Estimates from a network trained on simulations for real and hypothetical materials (not simulated directly)

With an ML model of the study of a defect (r²SCAN, against HSE06's band edges), we obtain for the H interstitial (Hᵢ) in Mg₅Zn₅Te₆Se₄ (P4̄m2) (remark: further charges may be stable) a formation energy of the defect with the Fermi level at mid-gap, under growth conditions that favour it of 1.68 eV.
With ML-hybrid DFT (HSE06), we obtain for an As-on-S substitution (As_S) in sodalite-type Mg₄P₆N₁₂S (remark: further charges may be stable) a (0/-) defect level above the top of the valence band of 2.36 eV.
Calculations on the a-Ge₀.₈Sm₀.₂O₁.₉/GaN interface with ML-r²SCAN with hybrid band edges (remark: a learned potential made the glass; this method failed a lab check; 4f levels left out) yield an electron tunneling barrier of 1.14 eV.
Calculations on V₃AlN (Cmcm) with ML-DFT (PBEsol) yield a predicted energy gap of 0.00 eV.
Calculations on Mg3Sc6Cu2AgIr16 (P4mm) with ML-DFT (r2SCAN) yield an ωp of 4.23 eV.
With ML-DFT (r2SCAN), we obtain for the (110) surface of Y5Si2Te (I4/mcm) a work function φ of 2.99 eV.
With ML-r²SCAN with HSE06 band edges, we obtain for a Tm-on-Zn substitution (Tm_Zn) in BeZnGe₂As₄ (I4̄) (at the chemical potential limit most favorable to the defect) (remark: further charges may be stable) a defect formation enthalpy with the Fermi energy at midgap of 2.71 eV.
With ML-r²SCAN on a learned potential's paths, we obtain for Ba vacancy hopping in CaFe2O4-type BaLa₂O₄ (ion charge: 2, path: the easiest) a barrier height for migration of 0.72 eV.
Calculations on amorphous Te-S-Ge-Sb (24 at.% S, 12 at.% Ge and 9 at.% Sb, balance Te) with ML-r²SCAN+rVV10 (remark: a learned potential made the glass) yield a Young's modulus of 19.1 GPa.
With ML-DFT (r2SCAN), we obtain for crystalline Ru₃Co on an a-ZrO₂ substrate, interfacial oxygen 4.5 nm⁻² (remark: a learned potential made the glass) an unrelaxed work of adhesion of 1.88 J m-2.
With ML-DFT (r2SCAN), we obtain for a neutral Rh vacancy in Rh4Zn11 (P-1) (Rh-rich) a formation energy of 1.41 eV.
With ML-DFT (r2SCAN), we obtain for NaTaO3 (Fd-3m) a clamped-ion dielectric permittivity ε(∞) of 4.25.